ML estimates for materials that may not exist (not first-principles results):

When the cubic TiRu(110)/monoclinic Ba3As14(010) interface is calculated with ML-r2SCAN+rVV10 with HSE06 band edges (remark: this method failed a lab check), the φBn is 0.9 eV. We ran ML-r2SCAN+rVV10 with HSE06 band edges on P6/mmm YCu5(0001) on R-3m BaTiF6(11-20) (remark: this method failed a lab check) and found that its φBn is 0.5 eV. We ran ML-r2SCAN+rVV10 with HSE06 band edges on the fcc Pb(110)/rhombohedral Ca2AsI(10-14) interface (remark: this method failed a lab check) and found that its φBn is 1.0 eV. We ran ML-r2SCAN+rVV10 with HSE06 band edges on the hexagonal HfB2(0001)/trigonal La2O3(01-11) interface (remark: this method failed a lab check) and found that its φBn is 1.1 eV. When the hexagonal Be(0001)/orthorhombic V2MoO8(010) interface is calculated with ML-r2SCAN+rVV10 with HSE06 band edges (remark: this method failed a lab check), the φBn is -0.1 eV. When Fm-3m Th(100) on R-3m RbErO2(0001) is calculated with ML-r2SCAN+rVV10 with HSE06 band edges (remark: this method failed a lab check; 4f levels left out), the φBn is 4.4 eV. When the fcc Al(100)/tetragonal AgGaS2(101) interface is calculated with ML-r2SCAN+rVV10 with HSE06 band edges (remark: this method failed a lab check), the φBn is 0.7 eV. When the cubic ScAs(100)/orthorhombic Gd3GaO6(110) interface is calculated with ML-r2SCAN+rVV10 with HSE06 band edges (remark: this method failed a lab check; 4f levels left out), the φBn is 1.9 eV. When the cubic AuZn(100)/chalcopyrite AgAlTe2(110) interface is calculated with ML-r2SCAN+rVV10 with HSE06 band edges (remark: this method failed a lab check), the φBn is 1.1 eV. We ran ML-r2SCAN+rVV10 with HSE06 band edges on the orthorhombic PtGe2(010)/rhombohedral Bi2Te3(0001) interface (remark: this method failed a lab check) and found that its φBn is -0.8 eV. When the cubic YB6(110)/orthorhombic Ba2ZnAs2(010) interface is calculated with ML-r2SCAN+rVV10 with HSE06 band edges (remark: this method failed a lab check), the φBn is 0.4 eV. When the cubic CoSi(110)/β-Zr2N2S(0001) interface is calculated with ML-r2SCAN+rVV10 with HSE06 band edges (remark: this method failed a lab check), the φBn is -0.1 eV.